orthorhombic Ge$_{3}$HfIn$_{8}$O$_{24}$Sr$_{4}$ in Ibca was studied in ML-r2SCAN, where its mean lattice thermal conductivity with one isotope of each element at 300 K by the Boltzmann equation in r2SCAN equals 2.15 W/(m K). Zn8Sn4Hg7PbSe22 in Pnma was studied in ML-r²SCANh, where its formation energy equals -0.56 eV per atom.